Properties predicted by machine learning for possibly hypothetical materials (not first-principles results).

ML-r2SCAN meta-GGA run on Ag2TiSi6O15 (space group P-1) finished: electron density-of-states effective mass = 13.3 m_0